Machine-learning estimates for known or invented materials

Compound; Method; Remark; Electron barrier [eV]
P42/mnm V8N(110) on P63/mmc LiNbO2(0001); ML-r2SCAN+rVV10 with HSE06 band edges; this method failed a lab check; 1.38
Pm-3m YB6(110) on Ima2 Ba2In2O5(100); ML-r2SCAN+rVV10 with HSE06 band edges; this method failed a lab check; 0.34
Fm-3m CoSi2(111) on Fm-3m SrTe(100); ML-r2SCAN+rVV10 with HSE06 band edges; this method failed a lab check; 1.11
Fm-3m Pb(110) on Pmc21 AlGaN2(110) [wurtzite (10-10)], lattice match 2; ML-r2SCAN+rVV10 with HSE06 band edges; this method failed a lab check; 1.89
P63/mmc WB2(0001) on P42/mnm ZnSb2O6(100); ML-r2SCAN+rVV10 with HSE06 band edges; this method failed a lab check; -0.47
Fm-3m Pt(111) on P-6m2 InSe(0001); ML-r2SCAN+rVV10 with HSE06 band edges; this method failed a lab check; 0.17
P4/mmm PdHg(101) on Pmc21 ScAlN2(100) [wurtzite (11-20)]; ML-r2SCAN+rVV10 with HSE06 band edges; this method failed a lab check; 2.58
Pm-3m Cu3Au(111) on Pm-3m BaSnO3(100); ML-r2SCAN+rVV10 with HSE06 band edges; this method failed a lab check; -0.07
Pm-3m Ti3InN(111) on P-3m1 Cs2PtC2(10-10); ML-r2SCAN+rVV10 with HSE06 band edges; this method failed a lab check; 1.53
Im-3m Ir3Ge7(110) on P63mc CdS(11-20); ML-r2SCAN+rVV10 with HSE06 band edges; this method failed a lab check; 0.30
Fm-3m Pd(110) on Pm-3m Rb3AuO(110); ML-r2SCAN+rVV10 with HSE06 band edges; this method failed a lab check; 0.30
P63/mmc Nb2GaC(0001) on Pbcn AlTaO4(010); ML-r2SCAN+rVV10 with HSE06 band edges; this method failed a lab check; 0.62
Fm-3m Cu(100) on I222 Ag2BaSnS4(001); ML-r2SCAN+rVV10 with HSE06 band edges; this method failed a lab check; 0.81
P-3m1 ZrTe2(0001) on F-43m AlAs(110); ML-r2SCAN+rVV10 with HSE06 band edges; this method failed a lab check; 1.17
Fm-3m Pt(111) on F-43m CdTe(110); ML-r2SCAN+rVV10 with HSE06 band edges; this method failed a lab check; 0.14
P63/mmc Zr(0001) on Fm-3m RbH(100); ML-r2SCAN+rVV10 with HSE06 band edges; this method failed a lab check; 0.39
Cmcm Zr3AlN(001) on P21/c La2Si2O7(011); ML-r2SCAN+rVV10 with HSE06 band edges; this method failed a lab check; 2.41
I41/amd Sn(110) on P63/mmc Zr2N2S(10-10); ML-r2SCAN+rVV10 with HSE06 band edges; this method failed a lab check; 0.13
P-62m TaN(10-11) on Fm-3m NaCl(100); ML-r2SCAN+rVV10 with HSE06 band edges; this method failed a lab check; 1.90
Pm-3m CuAu3(100) on F-43m ZnS(110), lattice match 2; ML-r2SCAN+rVV10 with HSE06 band edges; this method failed a lab check; 1.59
Cmcm VB(010) on I41/amd TiO2(112); ML-r2SCAN+rVV10 with HSE06 band edges; this method failed a lab check; 0.26
P21/m ZrTe3(001) on P42/mnm MgF2(110); ML-r2SCAN+rVV10 with HSE06 band edges; this method failed a lab check; 3.26
Cmcm NbB(010) on P2/c InNbO4(010); ML-r2SCAN+rVV10 with HSE06 band edges; this method failed a lab check; 0.79
Pm-3m Sc3InN(110) on Pnma Sr3SiO(010); ML-r2SCAN+rVV10 with HSE06 band edges; this method failed a lab check; 0.54
Fm-3m Cu(111) on P21/c SrNb2O6(011); ML-r2SCAN+rVV10 with HSE06 band edges; this method failed a lab check; 1.06
P4/mbm Nb3Si2(110) on F-43m ZnTe(110); ML-r2SCAN+rVV10 with HSE06 band edges; this method failed a lab check; 0.90
Fm-3m Pt(111) on C2/m ZnV2O6(10-1); ML-r2SCAN+rVV10 with HSE06 band edges; this method failed a lab check; 0.93
Cmcm Fe3Al2Si4(010) on P-4m2 HgCdTe2(100) [zincblende (110)]; ML-r2SCAN+rVV10 with HSE06 band edges; this method failed a lab check; -0.32
R-3c Ni3C(01-12) on Cccm SrGa2Te4(110), fit 2; ML-r2SCAN+rVV10 with HSE06 band edges; this method failed a lab check; 0.14
Fm-3m HoS(100) on P-3m1 ZrS2(0001); ML-r2SCAN+rVV10 with HSE06 band edges; "this method failed a lab check; 4f levels left out"; 0.21
I4/mcm CuAl2(101) on I4/mmm SnF4(001); ML-r2SCAN+rVV10 with HSE06 band edges; this method failed a lab check; 0.01
Pm-3m PrMg(100) on Fm-3m CaO(100); ML-r2SCAN+rVV10 with HSE06 band edges; "this method failed a lab check; 4f levels left out"; 0.94